Estimated by a model fitted to DFT

| Crystal | Space group | Case | Functional | Result |
|---|---|---|---|---|
| C | - | As atom at an interstitial site, q = -1, diamond-cubic | ML-estimated r2SCAN | diffusion barrier 5.13 eV |
| ZnO | - | Ru(i) [+4], wurtzite | ML-r2SCAN | diffusion barrier 1.54 eV |
| Si | Fd-3m | Ag substituting Si and migrating via a Si vacancy in the -1 charge state, diamond-cubic | ML-estimated r2SCAN | diffusion barrier 1.93 eV |
| HfZrO4 | Pc | interstitial Au atom, q = +1, ordered ferroelectric | ML-HSE06 | migration barrier 1.24 eV |
| BeO | P63mc | Ge_Be-V_Be pair, q = 0, wurtzite | ML-estimated HSE06 | migration barrier 2.3 eV |
| TiO2 | I41/amd | Cl substituting O and migrating via a O vacancy [+1], anatase | ML-HSE06 | migration barrier 2.84 eV |
| AlN | P63mc | B interstitial with charge +1, wurtzite | ML-predicted HSE06 | rate-limiting migration barrier 1.31 eV |
| ZrO2 | - | C interstitial, q = +4, tetragonal | ML-predicted r2SCAN | migration barrier 1.4 eV |
| SnO2 | P42/mnm | carbon migration by the interstitial mechanism, rutile, charge -2 | ML-predicted HSE06 | hopping barrier for long-range diffusion 1.64 eV |
| zinc-blende GaSb | - | N atom at an interstitial site carrying total charge +1 | surrogate r2SCAN | migration energy 0.73 eV |
| BAs | F-43m | vanadium migration by the interstitial mechanism, zinc-blende, charge +4 | ML-r2SCAN | migration barrier 2.45 eV |
| orthorhombic Si2N2O | - | 0 state of I_i | ML-predicted r2SCAN | kinetic barrier to long-range diffusion 0.65 eV |